ML-r²SCAN predicts that hexagonal Nb₃YO₆ [P6₃22] has a total (electronic + ionic) dielectric constant of 13. ML-r2SCAN+rVV10 with HSE06 band edges predicts that Pm-3m VIr3(111) on Pnma ScAlO3(100) (remark: this method failed a lab check) has an E_c − E_F at the interface of 2.7 eV. ML-r²SCAN gives tetragonal Al₂Cr₅Fe [P4/mmm] a formation energy of 0.0 eV/atom. ML-HSE06 + SOC gives GaAs0.8125P0.1875/Zn0.9375Mg0.0625S0.75Te0.25 on GaAs(110) (remark: this method failed a lab check) a valence band discontinuity ΔE_v (positive if higher in GaAs₀.₈₁₂₅P₀.₁₈₇₅) of 0.7 eV. ML-r2SCAN+rVV10 gives U3Ag13S14 [Pmc21] (temperature: 300) a directionally averaged lattice thermal conductivity κ_l at room temperature for a monoisotopic composition (Peierls–Boltzmann equation, r2SCAN) of 0.4 W/mK. ML-r2SCAN+rVV10 with HSE06 band edges gives tetragonal BaAu₂O₄ (110) on orthorhombic OsAs₂ (010) a valence band discontinuity ΔE_v (positive if higher in BaAu₂O₄) of -0.9 eV. ML-RPBE predicts that the (210) orthorhombic Co₂Si surface has a DFT-RPBE COOH adsorption energy of -0.8 eV. ML-r²SCAN gives a CoAl/4H-SiC (0001) Schottky contact an interface energy per unit area of 1.7 J/m².